Machine-learning estimates, not calculations

| Crystal | Symmetry | Case | Functional | Remark | Result |
|---|---|---|---|---|---|
| w-aluminum nitride | - | complex formed by Ca replacing Al and Te replacing N | estimated HSE06 | shallow levels aren't counted | charge-state transition level (2+/+) referenced to the VBM 1.19 eV |
| hexagonal La2O3 | P-3m1 | interstitial Be next to interstitial Na | ML-estimated HSE06 | shallow levels aren't counted | charge-state transition level (+/-) referenced to the VBM 5.12 eV |
| monoclinic hafnium oxide | P2₁/c, No. 14 | complex formed by In replacing Hf and Na replacing Hf | ML-estimated HSE06 | shallow levels aren't counted | charge-state transition level (0/-) referenced to the VBM 0.8 eV |
| cubic indium phosphide | F4̄3m, No. 216 | complex formed by a P-on-In antisite defect and Be at an interstitial site | estimated HSE06 | shallow levels aren't counted | charge-state transition level (2+/0) referenced to the VBM 1.17 eV |
| beta-silicon nitride | - | complex formed by Mg replacing Si and Zn replacing Si | estimated HSE06 | shallow levels aren't counted | charge-state transition level (-/2-) referenced to the VBM 1.33 eV |
| monoclinic gallium oxide | - | complex formed by an O-on-Ga antisite defect and an O vacancy defect | surrogate HSE06 | shallow levels aren't counted | charge-state transition level (0/-) referenced to the VBM 3.32 eV |
| monoclinic ordered Hf₀.₅Zr₀.₅O₂ | Pc, No. 7 | complex formed by Mg replacing Hf and Si replacing Zr, atomically ordered alloy | surrogate HSE06 | shallow levels aren't counted | charge-state transition level (+/0) referenced to the VBM 0.89 eV |
| periclase (magnesium oxide) | - | complex formed by Al replacing Mg and Mn at an interstitial site | ML-estimated HSE06 | shallow levels aren't counted | charge-state transition level (2+/+) referenced to the VBM 4.11 eV |
| diamond (carbon) | - | complex formed by a S substitutional and Cr at an interstitial site | ML-estimated HSE06 | shallow levels aren't counted | charge-state transition level (-/2-) referenced to the VBM 5.28 eV |
| baddeleyite (zirconia) | - | complex formed by N replacing O and S replacing O | ML-predicted HSE06 | shallow levels aren't counted | charge-state transition level (7+/5+) referenced to the VBM 0.97 eV |
| diamond-cubic Ge | Fd-3m | Sb on Ge's site next to interstitial Li | ML-predicted HSE06 | shallow levels aren't counted | charge-state transition level (2+/0) referenced to the VBM 0.64 eV |
| cubic calcium fluoride | - | complex formed by Si replacing Ca and Si replacing Ca | estimated HSE06 | shallow levels aren't counted | charge-state transition level (0/2-) referenced to the VBM 8.21 eV |
| B4 zinc oxide | - | complex formed by C replacing Zn and Cl replacing O | estimated HSE06 | shallow levels aren't counted | charge-state transition level (3+/+) referenced to the VBM 1.48 eV |
| α-alumina | - | complex formed by Fe replacing Al and Si replacing O | estimated HSE06 | shallow levels aren't counted | charge-state transition level (5+/3+) referenced to the VBM 1.73 eV |
| rutile titanium dioxide | - | complex formed by As replacing O and an O self-interstitial | surrogate HSE06 | shallow levels aren't counted | charge-state transition level (-/3-) referenced to the VBM 2.17 eV |
| α-quartz silica | - | complex formed by C replacing O and a Si vacancy defect | ML-estimated HSE06 | shallow levels aren't counted | charge-state transition level (+/0) referenced to the VBM 3.84 eV |
| diamond cubic silicon | - | complex formed by Li at an interstitial site and a Si self-interstitial | surrogate HSE06 | shallow levels aren't counted | charge-state transition level (3+/+) referenced to the VBM 0.13 eV |
| cubic indium oxide | - | complex formed by B replacing In and Be replacing In | ML-HSE06 | shallow levels aren't counted | charge-state transition level (0/-) referenced to the VBM 1.48 eV |
| zinc-blende aluminum arsenide | - | complex formed by Nb replacing Al and O replacing As | ML-predicted HSE06 | shallow levels aren't counted | charge-state transition level (+/0) referenced to the VBM 1.26 eV |
| 4H-silicon carbide | P6₃mc, No. 186 | complex formed by N replacing C and Y replacing Si | ML-HSE06 | shallow levels aren't counted | charge-state transition level (+/0) referenced to the VBM 0.24 eV |
| cubic Y2O3 | Ia-3 | Al on Y's site next to P on Y's site | surrogate HSE06 | shallow levels aren't counted | charge-state transition level (2+/0) referenced to the VBM 3.79 eV |
| cubic BAs | F-43m | Nb on B's site next to interstitial Na | ML-predicted HSE06 | shallow levels aren't counted | charge-state transition level (+/0) referenced to the VBM 1.8 eV |
| monoclinic IGZO (InGaZnO₄) | P2/m, No. 10 | complex formed by Ag replacing Zn and an In vacancy defect, atomically ordered alloy | ML-predicted HSE06 | shallow levels aren't counted | charge-state transition level (0/-) referenced to the VBM 1.43 eV |
| α-quartz germanium dioxide | - | complex formed by Fe replacing Ge and Hf replacing Ge | estimated HSE06 | shallow levels aren't counted | charge-state transition level (+/0) referenced to the VBM 1.19 eV |